Surrogate-model predictions

Pm-3m FeCo(110) on top of C2/m Nb2Se(100) by ML-predicted r²SCAN+rVV10 -> work of separation 2.97 J/m²
Im-3m V(111) on top of Fm-3m MgS(100) by ML-predicted r²SCAN+rVV10 (remark: this method failed a lab check: work of separation) -> work of separation 1.72 J/m²
Pnma LaAsTe(001) on top of P-62m SrAs(10-10) by ML-predicted r²SCAN+rVV10 -> work of separation 1.58 J/m²
I41md TaP(001) on I4/mmm ZrH2(112) by ML-predicted r²SCAN+rVV10 -> work of separation 4.06 J/m²
Im-3m Cs(100) on top of Pm-3m RuAl(100) by ML-predicted r²SCAN+rVV10 -> work of separation 1.39 J/m²
Pnma Cr3C(010) on top of I4/mmm Ca4As2O(101) by ML-predicted r²SCAN+rVV10 (remark: this method failed a lab check: work of separation) -> work of separation 2.32 J/m²
Pa-3 CuS2(100) on top of Im-3m Nb(100) by ML-predicted r²SCAN+rVV10 -> work of separation 5.15 J/m²
P-42_1c Pd4S(001) on top of P6/mmm NdGa2(0001) by ML-predicted r²SCAN+rVV10 -> work of separation 3.85 J/m²
Cmcm Pd3S(111) on top of P2_12_12_1 BaSiO3(001) by ML-predicted r²SCAN+rVV10 (remark: this method failed a lab check: work of separation) -> work of separation 0.89 J/m²
Cr(110)/PbF2(111) stack by ML-predicted r²SCAN+rVV10 (remark: this method failed a lab check: a work of adhesion's change between two substrates) -> work of separation 1.3 J/m²
Fd-3m Ti2C(100) on top of Fm-3m MgO(100) by ML-predicted r²SCAN+rVV10 (remark: this method failed a lab check: work of separation) -> work of separation 2.38 J/m²
P-6m2 MoP(0001) on P6/mmm YCu5(11-21) by ML-predicted r²SCAN+rVV10 -> work of separation 3.76 J/m²
Fd-3m LaNi2(111) on R-3m RbHoS2(10-14) by ML-predicted r²SCAN+rVV10 (remark: this method failed a lab check: work of separation) -> work of separation 1.21 J/m²
Fm-3m Co2MnGa(111) on top of Pm-3n Mo3Ga(100) by ML-predicted r²SCAN+rVV10 -> work of separation 5.07 J/m²
Pm-3m LiTl(100) on top of I-42m Ag2BaGeS4(100) by ML-predicted r²SCAN+rVV10 (remark: this method failed a lab check: work of separation) -> work of separation 0.98 J/m²
P6_3/mmc Pt2B(0001) on top of Pmmn Cu3Al(100) by ML-predicted r²SCAN+rVV10 -> work of separation 4.09 J/m²
Pm-3m ZrRh3(111) on top of Fdd2 PtF4(010) by ML-predicted r²SCAN+rVV10 (remark: this method failed a lab check: work of separation) -> work of separation 4.23 J/m²
Pm-3m HfIr3(110) on top of Pnma Rb2ZnCl4(001) by ML-predicted r²SCAN+rVV10 (remark: this method failed a lab check: work of separation) -> work of separation 0.8 J/m²
P6_3/mmc NiAs(10-11) on top of P2_1/m HfS3(001) by ML-predicted r²SCAN+rVV10 (remark: this method failed a lab check: work of separation) -> work of separation 0.87 J/m²
Pm-3m LuPd(110) on F-43m ZnS(110) by ML-predicted r²SCAN+rVV10 (remark: this method failed a lab check: work of separation) -> work of separation 1.63 J/m²
Pnma Ru2Si(001) on top of Pbcm CaNb2O4(010) by ML-predicted r²SCAN+rVV10 (remark: this method failed a lab check: work of separation) -> work of separation 1.43 J/m²
Im-3m Ta(110) on top of Fm-3m Na2S(110) by ML-predicted r²SCAN+rVV10 (remark: this method failed a lab check: work of separation) -> work of separation 1.28 J/m²
Fm-3m YH2(110) on top of C2/m Nb6C5(110) by ML-predicted r²SCAN+rVV10 -> work of separation 2.42 J/m²
P4132 Mo3Al2C(110) on Im-3m Na(110) by ML-predicted r²SCAN+rVV10 -> work of separation 1.35 J/m²